| formula | space group | case | theory | remark | result |
|---|---|---|---|---|---|
| orthorhombic Ga$_{9}$Rh$_{2}$La$_{3}$ | Immm, No. 71 | - | ML-r2SCAN | - | predicted E$_{g}$ 0.00 eV |
| PdSn$_{3}$/AlAs(001) stack | - | - | ML-r2SCAN | - | specific interface energy γ$_{i}$ 0.70 J/m² |
| Nb2GaF5 | C2/c | Mg on Ga's site, in the growth that favours it most | ML-r2SCAN+rVV10 with HSE06 band edges | further charges may be stable | midgap formation energy 1.64 eV |
| monoclinic Mn$_{2}$Cr$_{3}$V(110) slab | Cm, No. 8 | - | an ML model of the study of adsorption in HSE06 (starting from r2SCAN's structures) | - | energy of adsorption of OH from the Heyd–Scuseria–Ernzerhof (HSE06) functional -1.53 eV |
| melt-quenched amorphous Ni-B-Y (37 at.% B and 6 at.% Y, balance Ni) | - | - | ML-r2SCAN | a learned potential made the glass; the modulus is about 15% above a fully relaxed glass's | Young's modulus 159 GPa |
| triclinic Ac$_{27}$As$_{26}$N | P1, No. 1 | nitrogen antisite on the actinium site, growth conditions giving the lowest defect formation energy | ML-r2SCAN with HSE06 band edges | further charges may be stable | midgap formation energy 4.53 eV |
| glassy Nb-H (6 at.% H, balance Nb, mass density 3.118 g cm⁻³) | - | - | ML-r2SCAN+rVV10 | a learned potential made the glass | Young's modulus 211 GPa |
| monoclinic Mo$_{3}$S$_{7}$ | Cm, No. 8 | S and Mo on each other's sites, charge: 0 | ML-r2SCAN+rVV10 | - | E$_{f}$ (close antisite pair) 7.23 eV |